| Compound | Method | Remark | Valence-band offset (Ba0.5Pb0.5SnO3 minus BiLuO3) [eV] |
|---|---|---|---|
| BaxPb1−xSnO3 (x = 0.5)/BiLuO3 heterojunction on KTa0.5Nb0.5O3(001) | an ML model of a dielectric-dependent hybrid + spin-orbit coupling | this method failed a lab check | -1.06 |